Properties predicted by machine learning (not simulated directly).

We ran ML-DFT-r2SCAN on Zn4OSe3 (P-43m) and found that its largest longitudinal d is 2.6 pC/N.